## Ca3Os4Si4 (I-43m), neutral Ca vacancy defect, at the Ca-rich extreme
ML-r²SCAN results
defect formation energy: 2.9 eV

## Sc2FeSi2 (C2/m), neutral Fe vacancy, Fe-rich
ML-r²SCAN results
defect formation energy: 1.3 eV

## BiO7TlY2 (P2_1/c), neutral Y vacancy defect, at the Y-rich extreme
ML-r²SCAN results
defect formation energy: 13.3 eV

## Cu2FO4P (C2/c), neutral Cu vacancy defect, at the Cu-rich extreme
ML-r²SCAN results
defect formation energy: 3.4 eV